Estimates for ideal, clean interfaces

ML-predicted r2SCAN+rVV10 run on tetragonal ZrAl3(001) on top of orthorhombic Cr3C2(001) finished: work of separation W_sep = 4.23 J/m^2
ML-predicted r2SCAN+rVV10 run on Pnma NaMgF3(001) on P42/mnm TiO2(100) finished: work of separation W_sep = 1.42 J/m^2
ML-predicted r2SCAN+rVV10 run on orthorhombic ScSi(010) on top of cubic Ta(110) finished: work of separation W_sep = 3.18 J/m^2
ML-predicted r2SCAN+rVV10 run on cubic NbO(100) on top of cubic Ra(110) finished: work of separation W_sep = 1.47 J/m^2
ML-predicted r2SCAN+rVV10 run on hexagonal V2GaC(0001) on top of tetragonal WSi2(110) finished: work of separation W_sep = 5.23 J/m^2
ML-predicted r2SCAN+rVV10 run on tetragonal W5Si3(110) on top of cubic PrH2(110) finished: work of separation W_sep = 2.34 J/m^2
ML-predicted r2SCAN+rVV10 run on hexagonal Ru(0001) on top of orthorhombic K2S3(010) (remark: this method failed a lab check: work of separation) finished: work of separation W_sep = 2.72 J/m^2
ML-predicted r2SCAN+rVV10 run on I4/mcm Cr5B3(001) on Pcca BiGaO3(001) (remark: this method failed a lab check: work of separation) finished: work of separation W_sep = 2.66 J/m^2